Output of a DFT surrogate (not calculations)

- interface of PbHfO3 with LaxY1−xGaO3 (x = 0.5) grown on NdGaO3(001): an ML model of a dielectric-dependent hybrid + spin-orbit coupling (remark: this method failed a lab check) CBM of La0.5Y0.5GaO3 relative to PbHfO3 1.80 eV
- interface of AgNbO3 with NaxAg1−xNbO3 (x = 0.5) grown on NdScO3(001): an ML model of a dielectric-dependent hybrid + spin-orbit coupling (remark: this method failed a lab check) CBM of Na0.5Ag0.5NbO3 relative to AgNbO3 0.14 eV
- interface of NaxAg1−xSbO3 (x = 0.5) with KxNa1−xTaO3 (x = 0.5) grown on BaSn0.25Ti0.75O3(001): an ML model of a dielectric-dependent hybrid + spin-orbit coupling (remark: this method failed a lab check) CBM of K0.5Na0.5TaO3 relative to Na0.5Ag0.5SbO3 1.80 eV
- CaZrO3/KTaO3 on Ba0.5Pb0.5TiO3(001): an ML model of a dielectric-dependent hybrid + spin-orbit coupling (remark: this method failed a lab check) CBM of KTaO3 relative to CaZrO3 -2.20 eV
- K0.5Ag0.5NbO3/La0.5Bi0.5GaO3 on PrScO3(001): an ML model of a dielectric-dependent hybrid + spin-orbit coupling (remark: this method failed a lab check) CBM of La0.5Bi0.5GaO3 relative to K0.5Ag0.5NbO3 1.53 eV
- interface of β-Al0.25In0.5Ga1.25O3 with β-(AlxIn1−x)2O3 (x = 0.75) grown on β-Ga2O3(001): an ML model of a dielectric-dependent hybrid + spin-orbit coupling (remark: this method failed a lab check) CBM of β-Al1.5In0.5O3 relative to β-Al0.25In0.5Ga1.25O3 0.99 eV
- β-Al0.75Ga1.25O3/β-Al1.25In0.25Ga0.5O3 on β-Ga2O3(−201): an ML model of a dielectric-dependent hybrid + spin-orbit coupling (remark: this method failed a lab check) CBM of β-Al1.25In0.25Ga0.5O3 relative to β-Al0.75Ga1.25O3 0.21 eV
- interface of BiScO3 with K0.5Ag0.5Ta0.5Nb0.5O3 grown on KNb0.5Sb0.5O3(001): an ML model of a dielectric-dependent hybrid + spin-orbit coupling (remark: this method failed a lab check) CBM of K0.5Ag0.5Ta0.5Nb0.5O3 relative to BiScO3 -0.94 eV
- interface of β-(AlxGa1−x)2O3 (x = 0.125) with β-(InxGa1−x)2O3 (x = 0.25) grown on β-In0.25Ga1.75O3(010): an ML model of a dielectric-dependent hybrid + spin-orbit coupling (remark: this method failed a lab check) CBM of β-In0.5Ga1.5O3 relative to β-Al0.25Ga1.75O3 -0.63 eV
- KTaO3/K0.5Ag0.5NbO3 on LaSc0.25In0.75O3(001): an ML model of a dielectric-dependent hybrid + spin-orbit coupling (remark: this method failed a lab check) CBM of K0.5Ag0.5NbO3 relative to KTaO3 -0.59 eV
- interface of β-Ga2O3 with β-AlInxGa1−xO3 (x = 0.25) grown on β-Al0.75Ga1.25O3(010): an ML model of a dielectric-dependent hybrid + spin-orbit coupling (remark: this method failed a lab check) CBM of β-AlIn0.25Ga0.75O3 relative to β-Ga2O3 0.61 eV
- interface of β-(AlxGa1−x)2O3 (x = 0.375) with β-AlGaO3 grown on β-Al0.5In0.25Ga1.25O3(001): an ML model of a dielectric-dependent hybrid + spin-orbit coupling (remark: this method failed a lab check) CBM of β-AlGaO3 relative to β-Al0.75Ga1.25O3 0.26 eV
- interface of β-AlxIn1−xGaO3 (x = 0.75) with β-(AlxGa1−x)2O3 (x = 0.75) grown on β-Al0.75In0.5Ga0.75O3(010): an ML model of a dielectric-dependent hybrid + spin-orbit coupling (remark: this method failed a lab check) CBM of β-Al1.5Ga0.5O3 relative to β-Al0.75In0.25GaO3 0.87 eV
- Sr0.5Ca0.5ZrO3/Sr0.5Pb0.5HfO3 on BaHf0.75Sn0.25O3(001): an ML model of a dielectric-dependent hybrid + spin-orbit coupling (remark: this method failed a lab check) CBM of Sr0.5Pb0.5HfO3 relative to Sr0.5Ca0.5ZrO3 -0.35 eV
- interface of SrxPb1−xTiO3 (x = 0.5) with La0.5Y0.5Al0.5Sc0.5O3 grown on LaAl0.5In0.5O3(001): an ML model of a dielectric-dependent hybrid + spin-orbit coupling (remark: this method failed a lab check) CBM of La0.5Y0.5Al0.5Sc0.5O3 relative to Sr0.5Pb0.5TiO3 2.88 eV
- interface of KxAg1−xNbO3 (x = 0.5) with KTaO3 grown on PbTiO3(001): an ML model of a dielectric-dependent hybrid + spin-orbit coupling (remark: this method failed a lab check) CBM of KTaO3 relative to K0.5Ag0.5NbO3 0.57 eV
- interface of β-Ga2O3 with β-(AlxGa1−x)2O3 (x = 0.75) grown on β-Ga2O3(001): an ML model of a dielectric-dependent hybrid + spin-orbit coupling (remark: this method failed a lab check) CBM of β-Al1.5Ga0.5O3 relative to β-Ga2O3 1.26 eV
- interface of NaNbO3 with PbHfxGe1−xO3 (x = 0.25) grown on LSAT(001): an ML model of a dielectric-dependent hybrid + spin-orbit coupling (remark: this method failed a lab check) CBM of PbHf0.25Ge0.75O3 relative to NaNbO3 0.61 eV
- Ba0.5Pb0.5Zr0.25Ti0.75O3/AgTaO3 on La0.5Y0.5ScO3(001): an ML model of a dielectric-dependent hybrid + spin-orbit coupling (remark: this method failed a lab check) CBM of AgTaO3 relative to Ba0.5Pb0.5Zr0.25Ti0.75O3 0.41 eV
- KTa0.25Nb0.75O3/LaLuO3 on Ba0.5Pb0.5SnO3(001): an ML model of a dielectric-dependent hybrid + spin-orbit coupling (remark: this method failed a lab check) CBM of LaLuO3 relative to KTa0.25Nb0.75O3 3.79 eV
- interface of β-(AlxGa1−x)2O3 (x = 0.75) with β-Ga2O3 grown on β-Al0.75In0.25GaO3(001): an ML model of a dielectric-dependent hybrid + spin-orbit coupling (remark: this method failed a lab check) CBM of β-Ga2O3 relative to β-Al1.5Ga0.5O3 -1.29 eV
- YLuO3/LaInO3 on KNbO3(001): an ML model of a dielectric-dependent hybrid + spin-orbit coupling (remark: this method failed a lab check) CBM of LaInO3 relative to YLuO3 -1.64 eV
- interface of β-AlInxGa1−xO3 (x = 0.25) with β-(AlxGa1−x)2O3 (x = 0.75) grown on β-AlIn0.25Ga0.75O3(001): an ML model of a dielectric-dependent hybrid + spin-orbit coupling (remark: this method failed a lab check) CBM of β-Al1.5Ga0.5O3 relative to β-AlIn0.25Ga0.75O3 0.76 eV
- Ba0.5Sr0.5HfO3/K0.5Na0.5TaO3 on Ba0.5Ca0.5ZrO3(001): an ML model of a dielectric-dependent hybrid + spin-orbit coupling (remark: this method failed a lab check) CBM of K0.5Na0.5TaO3 relative to Ba0.5Sr0.5HfO3 -1.92 eV
- interface of β-Al0.25In0.25Ga1.5O3 with β-Al1.5In0.25Ga0.25O3 grown on β-In0.25Ga1.75O3(−201): an ML model of a dielectric-dependent hybrid + spin-orbit coupling (remark: this method failed a lab check) CBM of β-Al1.5In0.25Ga0.25O3 relative to β-Al0.25In0.25Ga1.5O3 0.85 eV
- SrZr0.75Hf0.25O3/BiYO3 on LaYO3(001): an ML model of a dielectric-dependent hybrid + spin-orbit coupling (remark: this method failed a lab check) CBM of BiYO3 relative to SrZr0.75Hf0.25O3 -1.03 eV
- interface of CaxPb1−xSnO3 (x = 0.5) with LaScO3 grown on PbZr0.25Hf0.75O3(001): an ML model of a dielectric-dependent hybrid + spin-orbit coupling (remark: this method failed a lab check) CBM of LaScO3 relative to Ca0.5Pb0.5SnO3 2.24 eV
- BaZr0.5Sn0.5O3/LaScO3 on LaYO3(001): an ML model of a dielectric-dependent hybrid + spin-orbit coupling (remark: this method failed a lab check) CBM of LaScO3 relative to BaZr0.5Sn0.5O3 0.07 eV
- β-Al0.25In0.5Ga1.25O3/β-Al0.5In0.5GaO3 on β-Al0.75Ga1.25O3(−201): an ML model of a dielectric-dependent hybrid + spin-orbit coupling (remark: this method failed a lab check) CBM of β-Al0.5In0.5GaO3 relative to β-Al0.25In0.5Ga1.25O3 0.15 eV
- interface of La0.5Y0.5Al0.75Sc0.25O3 with KNbO3 grown on LaScO3(001): an ML model of a dielectric-dependent hybrid + spin-orbit coupling (remark: this method failed a lab check) CBM of KNbO3 relative to La0.5Y0.5Al0.75Sc0.25O3 -3.36 eV
- interface of β-AlGaO3 with β-(AlxGa1−x)2O3 (x = 0.75) grown on β-Ga2O3(010): an ML model of a dielectric-dependent hybrid + spin-orbit coupling (remark: this method failed a lab check) CBM of β-Al1.5Ga0.5O3 relative to β-AlGaO3 0.38 eV
- interface of β-(AlxGa1−x)2O3 (x = 0.25) with β-Al0.25In0.25Ga1.5O3 grown on β-Al1.25Ga0.75O3(−201): an ML model of a dielectric-dependent hybrid + spin-orbit coupling (remark: this method failed a lab check) CBM of β-Al0.25In0.25Ga1.5O3 relative to β-Al0.5Ga1.5O3 -0.33 eV